Machine-learning estimates, not calculations

| Crystal | Space group | System | Theory | Remark | Result |
|---|---|---|---|---|---|
| monoclinic hafnia | P21/c | defect pair of Na substituting for Hf and Na substituting for Hf | estimated HSE | shallow levels aren't counted | transition level (4-/2-) above E_v 1.99 eV |
| beta-Ga2O3 | C2/m | In on Ga's site next to interstitial Ni | ML-predicted HSE | shallow levels aren't counted | double donor level (1+/2+) above E_v 2.43 eV |
| rutile stannic oxide | - | defect pair of F substituting for O and I substituting for O | estimated HSE | shallow levels aren't counted | transition level (2+/4+) above E_v 0.1 eV |
| alpha-aluminum oxide | - | defect pair of F substituting for O and Ta substituting for Al | ML-HSE | shallow levels aren't counted | acceptor level (1-/0) above E_v 6.56 eV |
| 3C-silicon carbide | - | defect pair of Ag substituting for Si and Ga substituting for Si | ML-predicted HSE | shallow levels aren't counted | donor level (0/1+) above E_v 0.04 eV |
| silicon | - | defect pair of substitutional Ag and substitutional As | ML-predicted HSE | shallow levels aren't counted | acceptor level (1-/0) above E_v 0.83 eV |
| gallium(III) nitride | - | defect pair of Hf substituting for Ga and Nb substituting for Ga | ML-predicted HSE | shallow levels aren't counted | donor level (0/1+) above E_v 3.19 eV |